Estimates, from a fitted model

ML-estimated cell parameter a [Å]
tetragonal BrIPb (P4/nmm) is 4.457
rhombohedral LiNb0.2Ta0.8Al0.027O3 (R3c) is 5.419
cubic Al16Ba8Si30 (Pm-3n) is 8.36
trigonal Ti6C5 (P3112) is 5.829
hexagonal IrAl3La2 (P63/mmc) is 8.07
tetragonal FeSr2Si2ClO7 (P4bm) is 8.91
tetragonal TmK2Br4 (I4/mmm) is 6.92
ErMgRh (P-62m) is 7.52
tetragonal YbHTi (P4/nmm) is 4.012
Mg2Pb2As (P4/nmm) is 5.142
cubic AlHgPd (F-43m) is 7.13
HoSeNi (P-62m) is 5.454
cubic Na6Si16N7 (Fm-3m) is 8.47
cubic Mg0.1Cu0.4Zn0.46Ni0.04Fe2O4 (Fd-3m) is 8.94
tetragonal CdBrF (P4/nmm) is 4.006
hexagonal NbNiMg (P63/mmc) is 6.100
rhombohedral SrGeN2 (R-3m) is 6.171
rhombohedral FeLiK2F6 (R-3m) is 5.768
tetragonal PrGa2CNi2 (I4/mmm) is 4.016
Hf4Pd2N (Fd-3m) is 12.67
rhombohedral ZnK2C4As4 (R-3c) is 12.27
cubic LiGa0.14Mn1.86O4 (Fd-3m) is 8.48
tetragonal Cr3.5Pt2.5Ge (P4/mmm) is 3.875
tetragonal PrLaS2O (P4/nmm) is 4.741